ML-r2SCAN+rVV10 gives the H–S exchange defect in monoclinic NaHS3 (P21, monoclinic) (charge: 0) a total energy change on exchanging the positions of two nearby atoms of 1.50 eV.